crystal & symmetry & method & plasma frequency [eV] \\
\hline
Ga2 Pd1 Sc6 & #71 & ML-r2SCAN & 1.44 \\
O1 Ru1 Ta2 Zr1 & #140 & ML-r2SCAN & 4.22 \\